Q: What does ML-DFT-r2SCAN give for NiRb6I15 (Im-3m) (remark: without LO-TO splitting)?
A: The maximum zone-center phonon frequency (no LO-TO splitting) is 166 cm-1.